These calculated values have been blurred a little, so none is exact

Q: What does approximate HSE06 give for B on Si's site next to O on N's site in sinoite (Si2N2O)?
A: The thermodynamic charge transition level (+1/0) from the valence band is 0.19 eV.

Q: What does approximate HSE06 give for the first-neighbour pair formed by O substituting for C and substitutional N on the C site in diamond (C)?
A: The +1/0 level relative to the VBM is 2.5 eV.